Estimates, from a fitted model

ML-estimated band gap [electronvolts]
AlTlS2 is 2.74
Yb3Mn2As3O19 is 2.70
CuMgNiF6 is 4.20
Ga0.796In0.204As0.1Sb0.9 is 0.53
Ge0.87Sn0.13S is 1.50
YEuCuS3 is 1.93
Cu1.68Ag0.32ZnSnSe4 is 0.99
ErLa4FeS10Ga is 1.50
Cu10Zn2Sb4Se0.02S12.98 is 1.38
Ba3Sn0.16Bi2.84Se8 is 0.88
CdCo3H4C3SeCl is 2.27
InBr0.99I0.01 is 2.11
TlAsSe2.7S0.3 is 1.38
Ca3NCl3 is 3.61
Dy0.2Ba6Tm1.8Ti4O17 is 3.75
ZnICl is 4.81